Properties predicted by machine learning for known or invented materials (not calculations).

ML-r2SCAN+rVV10 and r2SCAN run on trigonal LaSbO₃ (P-31c) finished: frequency of the highest polar LO mode = 699 cm⁻¹
ML-r2SCAN run on monoclinic HgAs₃O₈ (C2/m) finished: frequency of the highest polar LO mode = 960 cm⁻¹
ML-r2SCAN+U and HSE06 run on trigonal Na₂CdBr₄ (P-3) finished: frequency of the highest polar LO mode = 213 cm⁻¹
ML-r2SCAN run on monoclinic Zr(CO₃)₂ (P2₁/c) finished: frequency of the highest polar LO mode = 1668 cm⁻¹